Output of a DFT surrogate for known or invented materials

According to ML-r2SCAN+rVV10, Y4SbS3 (space group Cmmm) has an ε″ (interband, 0.5 eV) of 52.